Values estimated by a neural network for real and hypothetical materials.

Task: estimate the ML-RPBE result for LaAl$_4$Si$_3$ (110) (P2$_1$/c).
Answer: RPBE ΔE$_{ads}$(*H) -0.3 eV

Task: estimate the ML-DFT (r2SCAN) result for BaSr$_3$Zr$_4$O$_{12}$ (Pm) (at a temperature of 300 K).
Answer: phonon thermal conductivity of the isotopically pure crystal 2.8 W/m·K

Q: What does ML-r²SCAN+rVV10 give for amorphous Ta58N32Hf10 oxide (remark: a learned potential made the glass)?
A: The Young modulus is 85 GPa.

Q: What does ML-r²SCAN+rVV10 give for Ra4CeS6 (R-3c)?
A: The m$_h$ is 2.9 m0.

Task: estimate the ML-DFT (r2SCAN) result for LaIr$_2$Ge$_2$ (100) (I4/mmm).
Answer: surface energy per unit area 1.4 J m⁻²

Q: What does ML-DFT (r2SCAN) give for BaSiO$_3$ (01-1) (P-1)?
A: The surface energy per unit area is 0.6 J m⁻².

Task: estimate the ML-DFT (r2SCAN) result for Ag$_6$SnSb (Pmm2).
Answer: incompressibility 86 GPa

Q: What does ML-r²SCAN+rVV10 give for Zr$_3$In (P2$_1$2$_1$2$_1$)?
A: The rigidity modulus is 46 GPa.

Task: estimate the ML-r²SCAN+rVV10 result for a film of BaPd (010) on As$_2$Se$_3$ (010) (remark: this method failed a lab check).
Answer: ideal work of separation (W$_{sep}$) 1.2 J m⁻²

Q: What does ML-DFT (r2SCAN) give for CuCoCr$_3$Te$_6$ (P312)?
A: The rigidity modulus is 28 GPa.

Q: What does ML-r²SCAN+rVV10 give for the interface between Ir (111) and ilmenite-structured MgTiO$_3$ (10−14) (remark: this method failed a lab check)?
A: The separation work is 1.2 J m⁻².

Task: estimate the ML-r²SCAN+rVV10 with HSE06 band edges result for the V_Se defect in LaLiSe2 (P2_1/c, no. 14) (remark: further charges may be stable).
Answer: (0/-1) acceptor level above the valence band 2.6 eV

Task: estimate the ML-r²SCAN, quasi-harmonic to first order result for Mg8CdHgO10 (Cmc21).
Answer: mean linear thermal expansion coefficient at 300 K from r2SCAN 6 10⁻⁶/K

Q: What does ML-r²SCAN+rVV10 give for the 1L ZrS$_3$/VSe$_2$ interface?
A: The ideal work of separation (unrelaxed) is 0.3 J m⁻².

Task: estimate the ML-r²SCAN+rVV10 result for Na2Tl3Br5 (C2/m).
Answer: electron effective mass m* 0.5 m0

Task: estimate the ML-DFT (r2SCAN) result for Sc$_3$Pt$_2$In$_2$ (R-3m).
Answer: predicted band gap E$_g$ 0.0 eV

Task: estimate the ML-DFT (r2SCAN) result for an amorphous SiO$_2$/HfO$_2$ stack with an oxide layer whose cations are 75% titanium and 25% barium (remark: a learned potential made the glass; this method failed a lab check; the HfO2 is largely crystalline).
Answer: change in threshold voltage -0.50 V

Q: What does ML-DFT (r2SCAN) give for ZnInAl$_4$As$_5$Te (114) (Pmm2)?
A: The surface energy per unit area is 0.7 J m⁻².

Task: estimate the ML-DFT (r2SCAN) result for Sb/Cr site exchange in V$_4$Cr$_4$SnSbSe$_{16}$ (P-6m2) (charge: 0).
Answer: antisite pair formation energy (nearby sites) 1.2 eV

Task: estimate the ML model of the study of a defect (r²SCAN, against HSE06's band edges) result for a vanadium substitutional on Hf in HfO$_2$ (P2$_1$/c) (remark: further charges may be stable).
Answer: E$_f$(defect) at E$_F$ = (E$_V$ + E$_C$)/2 for the most favorable chemical potentials 1.1 eV

Task: estimate the ML-DFT (r2SCAN) result for Nd2GeO5 (C2/c).
Answer: rigidity modulus 43 GPa

Q: What does ML-HSE06+SOC give for an InAs/Hg$_{0.1875}$Zn$_{0.8125}$Se$_{0.25}$Te$_{0.75}$ heterostructure grown on In$_{0.0625}$Al$_{0.9375}$Sb(001) (remark: this method failed a lab check)?
A: The conduction band step from InAs to Hg$_{0.1875}$Zn$_{0.8125}$Se$_{0.25}$Te$_{0.75}$ is 0.9 eV.

Task: estimate the ML-r²SCAN with HSE06's shift result for non-crystalline (HfO$_2$)$_{0.684}$(Al$_2$O$_3$)$_{0.263}$(P$_2$O$_5$)$_{0.053}$ (remark: a learned potential made the glass; this method failed a lab check).
Answer: predicted Tauc gap 5.8 eV

Task: estimate the ML-r²SCAN and r²SCAN+rVV10 result for AgY$_4$AlTe$_8$ (P-42m).
Answer: high-frequency relative permittivity 9

Q: What does ML-r²SCAN+rVV10 give for Y3GeC3 (Pmma)?
A: The incompressibility is 99 GPa.

Q: What does ML-r²SCAN+rVV10 with HSE06 band edges give for a ZnSnAs$_2$ (110)/ZrSe$_2$ (0001) junction?
A: The valence band step from ZrSe$_2$ to ZnSnAs$_2$ is 0.5 eV.

Task: estimate the ML-DFT (r2SCAN) result for non-crystalline (SiO$_2$)$_{0.555}$(Al$_2$O$_3$)$_{0.156}$(MgO)$_{0.289}$ (remark: a learned potential made the glass).
Answer: predicted energy gap including band tails 4.3 eV

Task: estimate the ML-DFT (r2SCAN) result for Ge$_3$Ti$_3$CoTe$_2$ (P-62m).
Answer: rigidity modulus 49 GPa

Q: What does ML-PBE0 give for an Ag substitutional on Zn (Ag$_{\mathrm{Zn}}$) in ZnO (P6$_3$mc) (remark: further charges may be stable)?
A: The (0/-1) acceptor level above the valence band is 1.3 eV.

Q: What does ML-DFT (r2SCAN) give for HfLa on amorphous ZrO2 (remark: a learned potential made the glass; this method failed a lab check)?
A: The gate electrode EWF is 3.6 eV.

Q: What does ML-DFT (r2SCAN) give for a NiZn contact to InP (110)?
A: The interfacial energy per unit area (γ$_{int}$) is 0.8 J m⁻².

Task: estimate the ML-hybrid DFT (HSE06) result for K6H2ClF3 (C2/m).
Answer: predicted band gap E$_g$ 5.3 eV